These calculated values have been blurred a little, so none is exact

monoclinic HfO2 (space group P2_1/c), Ba-Sr pair (Ba_Hf–Sr_Hf) by approximate HSE06 (remark: the host may rearrange around Ba_Hf–Sr_Hf(0); the host may rearrange around Ba_Hf(0); the host may rearrange around Sr_Hf(0)) -> binding energy (positive if they attract) (between neutral defects) 1.95 eV
hexagonal GaN, C-Cd pair (C_N–Cd_Ga) by approximate HSE06 -> binding energy (positive if they attract) (between neutral defects) 1.14 eV
beta-Ga2O3, Ti-O pair (Ti_Ga–O_i) by approximate HSE06 -> binding energy (positive if they attract) (Ti_Ga(+1) + O_i(-2) → Ti_Ga–O_i(-1)) 2.31 eV
BN (space group F-43m), O on N's site next to a vacancy of B by approximate HSE06 -> binding energy (positive if they attract) (O_N(+1) + v_B(-1) → O_N–v_B(0)) 3.07 eV
4H-SiC, Ga-vacancy pair (Ga_Si–v_Si) by approximate HSE06 (remark: Ga_Si–v_Si(-1) can rearrange into a lower defect; Ga_Si–v_Si can rearrange into a lower defect; v_Si can rearrange into a lower defect) -> binding energy (positive if they attract) (Ga_Si(-1) + v_Si(0) → Ga_Si–v_Si(-1)) -0.44 eV
wurtzite AlN (space group P6_3mc), Li-Mg pair (Li_Al–Mg_Al) by approximate HSE06 -> binding energy (positive if they attract) (Li_Al(0) + Mg_Al(-1) → Li_Al–Mg_Al(-1)) -0.25 eV
rocksalt MgO, Ga-Li pair (Ga_Mg–Li_Mg) by approximate HSE06 -> binding energy (positive if they attract) (between neutral defects) 6.22 eV
diamond cubic Si (space group Fd-3m), Bi-Te pair (Bi_Si–Te_Si) by approximate HSE06 -> binding energy (positive if they attract) (Bi_Si(+1) + Te_Si(+2) → Bi_Si–Te_Si(+3)) -0.82 eV
ZnGaInO4 (space group P2/m), N-vacancy pair (N_O–v_O), alloy with ordered site occupancy by approximate HSE06 -> binding energy (positive if they attract) (N_O(-1) + v_O(+2) → N_O–v_O(+1)) 1 eV
argutite (GeO2), N-N pair (N_O–N_O) by approximate HSE06 (remark: the host may rearrange around N_O–N_O(+4); the host may rearrange around N_O(+4)) -> binding energy (positive if they attract) (N_O(0) + N_O(+4) → N_O–N_O(+4)) 3.07 eV
monoclinic ZrO2 (space group P21/c), Hf on Zr's site next to Si on Zr's site by approximate HSE06 -> binding energy (positive if they attract) (Hf_Zr(0) + Si_Zr(0) → Hf_Zr–Si_Zr(0)) -0.08 eV
CuAu-I ordered GaInAs2 (space group P-4m2), Si-vacancy pair (Si_Ga–v_In), alloy with ordered site occupancy by approximate HSE06 (remark: Si_Ga–v_In can rearrange into a lower defect; v_In can rearrange into a lower defect) -> binding energy (positive if they attract) (between neutral defects) 1.33 eV